Estimates for ideal, clean interfaces

## film of cubic BN (110) on rhombohedral KDyS$_2$ (0001)
surrogate r2SCAN+rVV10 results
work of interfacial separation: 0.33 J m⁻²

## film of cubic DyH$_2$ (110) on hexagonal WC (10-10)
surrogate r2SCAN+rVV10 results
work of interfacial separation: 2.58 J m⁻²

## I4/mmm TiAl3(101) on Pm-3m LaSn3(100)
surrogate r2SCAN+rVV10 results
work of interfacial separation: 2.43 J m⁻²

## film of tetragonal NbGa$_3$ (001) on hexagonal Pt$_2$Si$_3$ (10-10)
surrogate r2SCAN+rVV10 results
work of interfacial separation: 2.36 J m⁻²